Surrogate-model predictions.

With ML-r2SCAN+U, we obtain for MnMgLa2Sr2O8 (space group Pmm2) an electron effective mass m* of 1.8 m_0.
With ML-r2SCAN+U+rVV10, we obtain for NbScO4 (space group Pnc2) a G of 74 GPa.
With ML-r2SCAN on a learned potential's paths, we obtain for Li migration by the vacancy mechanism in Li6Tb2Ta2Te11 (space group P-1) (charge: 1, path: the easiest) an Em of 0.5 eV.
Calculations on CaLa on amorphous HfSiO4 with 7 O/nm² between them with ML-DFT-r2SCAN (remark: a learned potential made the glass; this method failed a lab check) yield an EWF of 3.6 eV.
Calculations on BaY4Si6Ni4Ge2 (space group Cc) with ML-DFT-r2SCAN yield an ωp of 2.8 eV.
Calculations on 1L Bi2Se3 supported on AuAl2(111) with ML-r2SCAN+rVV10 yield an ideal work of separation (unrelaxed) of 0.9 J m-2.
With ML-DFT-HSE06, we obtain for Sr2BaB6O12 (space group P-6) a predicted E_gap of 6.4 eV.
With ML-RPBE, we obtain for the (210) facet of Zr2TeSe (space group P4mm) an adsorption energy of atomic hydrogen at the GGA-RPBE level of -0.7 eV.